# Approximate values from a learned model for known or invented materials

With ML-r²SCAN, we obtain for PdS₂ [Fd3̄m, #227] (absolute temperature 300 K) a frequency below which heat is carried (50%) of 52 cm-1. With ML-r2SCAN+rVV10, we obtain for ordered AgSe₀.₅S₁.₅ [Cmc2₁, #36] a hole density of states mass of 2.3 m_e.